These calculated values have been blurred a little, so none is exact

4H-SiC, Ge on Si's site next to a vacancy of Si
functional: approximate HSE06
remark: Ge_Si–v_Si can rearrange into a lower defect
transition level below conduction band (-2/-3): 0.43 eV

monoclinic Ga2O3, Li in place of one Ga atom next to Ti on the Ga site
functional: approximate HSE06
E_C − ε(0/-1): 3.22 eV

α-Ge, Ga at a site normally held by Ge in the first coordination shell of substitutional Ga on the Ge site
functional: approximate HSE06
remark: Ga_Ge–Ga_Ge(0) may not be converged; Ga_Ge–Ga_Ge(-1) may not be converged
charge transition level (0/-1) below the conduction band minimum: 0.4 eV

α-quartz GeO2 in P3121, complex of a H atom at an interstitial site and a H interstitial
functional: approximate HSE06
E_C − ε(+2/0): 1.87 eV